# A fitted model's guesses

Calculations on Y2Mg15Zn2 (R-3m) with ML-PBEsol + spin-orbit coupling yield an intrinsic resistivity at 300 K of 22 μΩ·cm. With ML-r2SCAN+rVV10 with HSE06 band edges, we obtain for the ML hafnium diselenide/niobium carbide (100) interface (remark: this method failed a lab check) a barrier height ΦBn of 0.2 eV. With ML-r2SCAN+U, we obtain for Ba2CuWO6 (Cmc21) an electron effective mass m* of 5 mₑ. With ML-r2SCAN meta-GGA, we obtain for the (101) surface of Ag5Au3 (I-4m2) a γ_surf of 1.0 J m⁻².